All values below are estimates from a machine-learned model of what the named method would give, not calculations or measurements. Some random noise has been added.

For a single Be atom replacing In in the first coordination shell of interstitial O in InGaAs2 (P-4m2), ML-predicted HSE06 gives the neutral-pair binding energy (positive when the pair is more stable than its separate neutral parts) as 1.2 eV.
This section concerns the Ga_Si substitutional defect sitting between the Hf5Si3 film and the Si(111) surface (remark: an idealized interface), whose segregation energy (final minus initial energy as the dopant leaves the semiconductor interior for the best interface site) in ML-predicted r2SCAN is -0.9 eV.
Result for an overlayer of Ni(111) on AlF3(11-20) (rhombohedral trifluoride structure) with 0.57 ML of S at the buried interface (remark: this method failed a lab check: a work of adhesion's change between two substrates), ML-predicted r2SCAN+rVV10 level, relaxed work of separation (impurity left on the energetically preferred surface): about 0.17 J/m².
Note on one Mo atom in an interstitial position at the buried interface of amorphous La2O3-covered Ge(001) (remark: an idealized interface; a learned potential made the glass): segregation energy (energy change on moving the dopant from inside the semiconductor to its most stable interface site) with ML-predicted r2SCAN is -1.3 eV.
In ML-predicted r2SCAN, the bulk-to-interface segregation energy associated with an extra Zn atom between lattice sites at the amorphous Sc0.6La0.4O1.5/Si(001) interface (remark: an idealized interface; a learned potential made the glass) is -2.85 eV.
With the ML-predicted r2SCAN+rVV10 functional, the interfacial work of separation for Au(111) deposited over S impurities at 4.5e14 cm⁻² on TaSi2(10-11) (C40 structure) (remark: this method has passed no lab check, and failed one on pairs that react) works out to 1.0 J/m².
In the case of a film of Hf(0001) on FeSi-type CoSi(001) with 3.1 atoms/nm² of N at the interface (remark: not checked against measurements), the separation energy per unit area (after relaxation, impurity kept on the side that minimizes the energy) from ML-predicted r2SCAN is about 3.4 J/m².
